Estimated by a model fitted to DFT

| Formula | Method | Remark | Work of separation [J/m²] |
|---|---|---|---|
| ScNi2(111)/Zr2Si(101) interface | ML-r2SCAN+rVV10 | - | 3.82 |
| VH2(111)/LaYO3(110) interface | ML-r2SCAN+rVV10 | this method failed a lab check: work of separation | 1.21 |
| NbGe2(10-10)/GaAs(110) interface | ML-r2SCAN+rVV10 | this method failed a lab check: work of separation | 1.49 |
| BeO(10-10)/NaI(100) interface | ML-r2SCAN+rVV10 | - | 0.55 |
| Mg(10-11)/Ba3Nb2O8(01-12) interface | ML-r2SCAN+rVV10 | this method failed a lab check: work of separation | 0.78 |
| Rh(110)/orthorhombic SrZrO3(010) interface | ML-r2SCAN+rVV10 | this method failed a lab check: work of separation | 1.75 |
| Im-3m Nb(110) on Pm-3m NbO(100) | ML-r2SCAN+rVV10 | - | 4.01 |
| Ti2GaN(0001)/B6P(0001) interface | ML-r2SCAN+rVV10 | this method failed a lab check: work of separation | 5.79 |